Surrogate-model predictions

Crystal & Method & Remark & Work of separation [J/m²] \\
\hline
B1 KI(100)/cubic RbHgF$_{3}$(100) & surrogate r²SCAN+rVV10 & - & 0.71 \\
tetragonal BaSe$_{3}$(101)/monoclinic Bi$_{2}$O$_{3}$(10$\bar{1}$) & surrogate r²SCAN+rVV10 & - & 0.49 \\
cubic SrTl(111)/orthorhombic GeS(100) & surrogate r²SCAN+rVV10 & this method failed a lab check: work of separation & 0.87 \\
C2/m TaSb2(10-1) on P63/mmc Mg(0001) & surrogate r²SCAN+rVV10 & - & 1.06 \\
N-terminated ε-Fe2N-structured Ta$_{2}$N(11$\bar{2}$1)–Pt$_{3}$Sn(111) interface & surrogate r²SCAN+rVV10 & this method has passed no lab check, and failed one on pairs that react & 2.26 \\
L12 Ni$_{3}$Si(110)/rhombohedral CdCl$_{2}$(0001) & surrogate r²SCAN+rVV10 & this method failed a lab check: work of separation & 0.78 \\
CsCl-type TbMg(110)/MAX-phase Ti$_{2}$GaN(0001) & surrogate r²SCAN+rVV10 & - & 2.89 \\
SiO$_{2}$(101) [I$\bar{4}$2d]/trigonal GaAsO$_{4}$(0001) & surrogate r²SCAN+rVV10 & - & 2.87 \\